ZnO/Al0.3125Ga0.6875N on GaN(0001)
functional: ML-HSE06+SOC
remark: this method failed a lab check
electron barrier from the first layer into the second: 0.73 eV